Task: estimate the ML-r2SCAN result for PdAlZn6 (space group P-6m2).
Answer: ωp 7.12 eV

Q: What does ML-r2SCAN give for WFe4Pt (space group F-43m)?
A: The ωp is 3.35 eV.

Q: What does ML-r2SCAN give for Ca8Ag5Rh (space group C222)?
A: The ωp is 3.03 eV.

Q: What does ML-r2SCAN give for Hf5NbAl2Ir2 (space group I4mm)?
A: The ωp is 2.83 eV.

Task: estimate the ML-r2SCAN result for TiPdAu3 (space group Cm).
Answer: ωp 3.26 eV

Task: estimate the ML-r2SCAN result for LaPtZn3 (space group P6_3/mmc).
Answer: ωp 3.80 eV

Task: estimate the ML-r2SCAN result for YCuGa (space group P63/mmc).
Answer: ωp 4.93 eV

Q: What does ML-r2SCAN give for ordered MnSi0.4Ge0.6PdRu (space group Cmmm)?
A: The ωp is 2.97 eV.